At the ML-r2SCAN+rVV10 level, Sn3GeS4 in R3 (at 300 K) shows a lattice thermal conductivity without isotope scattering of 1.68 W/m-K.
At the ML-r2SCAN+rVV10 level, AlInCuLiTe4 in I-4 (temperature: 300) shows an isotopically pure average lattice thermal conductivity at 300 K (r2SCAN, BTE) of 6.4 W/m-K.
At the ML-r2SCAN meta-GGA level, TiMgN2 in P2/c (temperature: 300) shows an isotopically pure average lattice thermal conductivity at 300 K (r2SCAN, BTE) of 6.7 W/m-K.
At the ML-r2SCAN meta-GGA level, BeGeN2 in P-4m2 (temperature: 300) shows an isotopically pure average lattice thermal conductivity at 300 K (r2SCAN, BTE) of 153 W/m-K.
According to ML-r2SCAN meta-GGA, K2Pt(IO3)6 in R-3 (at 300 K) has a lattice thermal conductivity without isotope scattering of 1.38 W/m-K.
According to ML-r2SCAN meta-GGA, Bi4Cd3O9 in Cc (temperature: 300) has an isotopically pure average lattice thermal conductivity at 300 K (r2SCAN, BTE) of 0.94 W/m-K.
According to ML-r2SCAN+rVV10, AlGaP2 in P21212 (temperature: 300) has an isotopically pure average lattice thermal conductivity at 300 K (r2SCAN, BTE) of 46 W/m-K.
At the ML-r2SCAN+U level, CrO in Cccm (at 300 kelvin) shows a lattice thermal conductivity without isotope scattering of 49 W/m-K.
At the ML-r2SCAN+rVV10 level, UCa2Tl3S6 in C2/m (temperature: 300) shows an isotopically pure average lattice thermal conductivity at 300 K (r2SCAN, BTE) of 1.18 W/m-K.
At the ML-r2SCAN+rVV10 level, Sn6Hf5PtS24 in P-31m (temperature: 300) shows an isotopically pure average lattice thermal conductivity at 300 K (r2SCAN, BTE) of 5.2 W/m-K.
According to ML-r2SCAN meta-GGA, Mg2Hf3O8 in P4332 has an isotopically pure average lattice thermal conductivity at 300 K (r2SCAN, BTE) of 8.4 W/m-K.
At the ML-r2SCAN+U level, V7GaBa24O40 in I-4m2 (at 300 kelvin) shows a lattice thermal conductivity without isotope scattering of 1.01 W/m-K.
At the ML-r2SCAN meta-GGA level, ThCuPSe in P3m1 (at 300 K) shows a lattice thermal conductivity without isotope scattering of 3.9 W/m-K.
According to ML-r2SCAN+rVV10, SrEuF6 in P2/c (at 300 K) has a lattice thermal conductivity without isotope scattering of 1.68 W/m-K.
According to ML-r2SCAN+rVV10, SnSeS in C2/c (temperature: 300) has an isotopically pure average lattice thermal conductivity at 300 K (r2SCAN, BTE) of 4.9 W/m-K.
At the ML-r2SCAN meta-GGA level, Ga4ZnO7 in C2/c (at 300 kelvin) shows a lattice thermal conductivity without isotope scattering of 4.2 W/m-K.
According to ML-r2SCAN meta-GGA, Sn3Cu6Cd2MnS12 in I-4 (at 300 kelvin) has a lattice thermal conductivity without isotope scattering of 5.3 W/m-K.
According to ML-r2SCAN meta-GGA, CoFe3S4 in P-42m (at 300 K) has a lattice thermal conductivity without isotope scattering of 13.6 W/m-K.
At the ML-r2SCAN+rVV10 level, BeCdSe2 in I4/mmm shows an isotopically pure average lattice thermal conductivity at 300 K (r2SCAN, BTE) of 5.4 W/m-K.
According to ML-r2SCAN+rVV10, CdZnSeS in P4/m (at 300 kelvin) has a lattice thermal conductivity without isotope scattering of 4.2 W/m-K.
At the ML-r2SCAN meta-GGA level, SnHgAg2S4 in I-4 (at 300 kelvin) shows a lattice thermal conductivity without isotope scattering of 0.35 W/m-K.
According to ML-r2SCAN meta-GGA, CdAl4SrO8 in P6_3 has an isotopically pure average lattice thermal conductivity at 300 K (r2SCAN, BTE) of 1.85 W/m-K.
According to ML-r2SCAN+rVV10, PdTl2Rb2Ge2Te9 in Fmmm (temperature: 300) has an isotopically pure average lattice thermal conductivity at 300 K (r2SCAN, BTE) of 0.276 W/m-K.
According to ML-r2SCAN meta-GGA, LiGaO2 in R-3m (at 300 K) has a lattice thermal conductivity without isotope scattering of 10.8 W/m-K.